* Fm-3m LuS(100)/Pn-3m Cu2O(111) Schottky contact: ML-r²SCAN+rVV10 with HSE06 band edges (remark: this method failed a lab check) electron barrier height 0.54 eV
* Fm-3m ZrC(100)/Ama2 Sr2SnS4(100) Schottky contact: ML-r²SCAN+rVV10 with HSE06 band edges (remark: this method failed a lab check) electron barrier height 1.32 eV
* Fm-3m YSe(100)/P42/nmc HfO2(001) Schottky contact: ML-r²SCAN+rVV10 with HSE06 band edges (remark: this method failed a lab check) electron barrier height 0.93 eV
* Pm-3m NdHg(110)/I-42m Zr3GeO8(001) Schottky contact, fit 2: ML-r²SCAN+rVV10 with HSE06 band edges (remark: this method failed a lab check; 4f levels left out) electron barrier height 1.06 eV
* Pm-3m LaMg(110)/F-43m ZnSe(110) Schottky contact: ML-r²SCAN+rVV10 with HSE06 band edges (remark: this method failed a lab check) electron barrier height 0.42 eV
* P6/mmm ThIr5(0001)/Fm-3m CaF2(111) Schottky contact: ML-r²SCAN+rVV10 with HSE06 band edges (remark: this method failed a lab check) electron barrier height 3.44 eV
* Pnma SrNbO3(010)/Pmc21 InGaN2(100) [wurtzite (11-20)] Schottky contact: ML-r²SCAN+rVV10 with HSE06 band edges (remark: this method failed a lab check) electron barrier height -0.25 eV
* Pm-3n Nb3Te(111)/P-1 HfZrO4(101) [baddeleyite (-101)] Schottky contact: ML-r²SCAN+rVV10 with HSE06 band edges (remark: this method failed a lab check) electron barrier height 1.09 eV
* Fm-3m ScB12(110)/I41/amd LuPO4(100) Schottky contact: ML-r²SCAN+rVV10 with HSE06 band edges (remark: this method failed a lab check) electron barrier height 3.25 eV
* Fdd2 Y3Ge5(010)/I-4 Cu2ZnGeTe4(100) Schottky contact: ML-r²SCAN+rVV10 with HSE06 band edges (remark: this method failed a lab check) electron barrier height 0.23 eV
* P213 CoSi(110)/P42/mnm GeO2(100) Schottky contact: ML-r²SCAN+rVV10 with HSE06 band edges (remark: this method failed a lab check) electron barrier height 0.06 eV
* Fm-3m Pt(111)/I-42d SiO2(110) Schottky contact: ML-r²SCAN+rVV10 with HSE06 band edges (remark: this method failed a lab check) electron barrier height 4.12 eV